Estimates for ideal, clean interfaces

compound & functional & remark & work of separation [J/m²] \\
\hline
Im-3m V(100) on R3m BaTiO3(11-20) & surrogate r²SCAN+rVV10 & this method failed a lab check: work of separation & 2.19 \\
Cmcm Pd$_3$Te$_2$ (021)/C2/m Lu$_2$Si$_2$O$_7$ (110) & surrogate r²SCAN+rVV10 & this method failed a lab check: work of separation & 0.65 \\
P6$_3$mc BeO (10$\bar{1}$0)/Pnnm CaBr$_2$ (010) & surrogate r²SCAN+rVV10 & - & 0.71 \\
Pnma Pt$_3$Ge$_2$ (001)/Pm$\bar{3}$n Nb$_3$Ge (111) & surrogate r²SCAN+rVV10 & - & 3.59 \\